Within ML-r2SCAN+rVV10, a neutral S vacancy (VS) in Y$_{2}$Zr$_{3}$S$_{9}$ in R$\bar{3}$m (S-rich) is found to have an E$_{f}$ of 3.80 eV.

Within ML-r2SCAN with HSE06 band edges, an Y-on-Zr substitution (YZr) in La$_{2}$Zr$_{2}$O$_{7}$ in C2/m (remark: further charges may be stable) is found to have a (0/-) acceptor level above the valence band of 1.16 eV.